Ti2C (111) [Fd-3m]/La2Zr2O7 (110) [Fd-3m] / ML-r²SCAN+rVV10 (remark: this method failed a lab check) / work of separation: 1.8 J/m²
P-6m2 TaN(10-10) on Pnma BaCu2Se2(100) / ML-r²SCAN+rVV10 (remark: this method failed a lab check) / work of separation: 1.2 J/m²